We used a machine-learned model to estimate what the named method would give for every value below; these are not calculations or measurements. Some random noise has been added.

The table lists the surrogate HSE06 pairing energy for neutral pair from neutral constituents (positive means attraction) for the Hf_i–Na_i complex in diamond-cubic Ge (Fd-3m, cubic) as 0.95 eV.
The entry for substitutional Fe neighboring substitutional Se in silicon records the surrogate HSE06 association energy for neutral pair from neutral constituents (positive = bound) as 2.3 eV.
The binding energy E$_{b}$ (positive if bound) for neutral pair from neutral constituents for a complex of a substitutional B atom and interstitial C in diamond-cubic Ge, according to surrogate HSE06, is 1.7 eV.
Entry for Li on the Si site next to a vanadium interstitial in zincblende Si₀.₅Ge₀.₅ (F4̄3m, no. 216, chemically ordered alloy): surrogate HSE06 binding energy Eb (positive if bound) for neutral pair from neutral constituents = about 3.0 eV.
Based on surrogate HSE06, the pairing energy (neutral pair from neutral constituents, energy cost of separating the pair) for the complex formed by a beryllium substitutional and a tantalum interstitial in diamond cubic Si (Fd-3m) is estimated at 2.59 eV.
Result for a vacancy whose nearest neighbours include three C in Ge after capturing Zr at an interstitial site, surrogate HSE06 level, attachment energy (one extra neutral interstitial joining a neutral cluster, positive if bound): 6.1 eV.
Within the surrogate HSE06 approximation, the interstitial-to-cluster binding energy for one Cl atom in an interstitial position attached to the vacancy-dopant cluster AlV in Si-I (remark: all defects neutral) takes the value 3.5 eV.
For a system consisting of the Ag<sub>i</sub>–B<sub>i</sub> pair in zinc-blende SiGe (chemically ordered alloy), the surrogate HSE06 association energy (isolated defects minus complex) for neutral defects is 1.6 eV.
In surrogate HSE06, the complex binding energy for neutral pair from neutral constituents (isolated defects minus complex) associated with a Ba–Cl defect pair (Ba_Si–Clᵢ) in diamond cubic Si (Fd3̄m) is 2.6 eV.
For interstitial C next to interstitial Ru in zinc-blende SiGe (F-43m, an ordered alloy), we find the surrogate HSE06 complex binding energy (neutral defects, isolated defects minus complex) to be 1.0 eV.
Result for the C interstitial held at a cluster of two Sn substituted next to a vacancy in Si (silicon), surrogate HSE06 level, neutral-interstitial binding energy: 5.41 eV.
Estimated total association energy (energy released when the vacancy and all dopants come together, all species neutral) for the vacancy-dopant cluster Bi2P2V in Ge (surrogate HSE06): about 6.2 eV.
The pair binding energy for neutral pair from neutral constituents (energy cost of separating the pair) for interstitial Pd adjacent to substitutional Mo in diamond-cubic Ge, according to surrogate HSE06, is about 1.2 eV.
The value we adopt for the surrogate HSE06 trap binding energy (last interstitial only, all species neutral, positive if trapped) of an extra F atom between lattice sites added to the vacancy-dopant cluster Bi4V in Ge is 1.0 eV.
At the surrogate HSE06 level, the binding energy Eb (neutral defects, energy cost of separating the pair) for interstitial Hf next to interstitial vanadium in zinc-blende SiGe (F-43m, an ordered alloy) is 1.4 eV.
Within the surrogate HSE06 approximation, the binding energy of the complex (neutral defects, energy cost of separating the pair) for Be on a lattice site paired with Sr on a lattice site in diamond cubic Si (Fd3̄m, No. 227) takes the value about 2.23 eV.
For As on Si's site next to As on Si's site in zinc-blende SiGe (F-43m, an ordered alloy), the E_b (> 0 is attractive) for neutral defects expected from surrogate HSE06 is 0.57 eV.
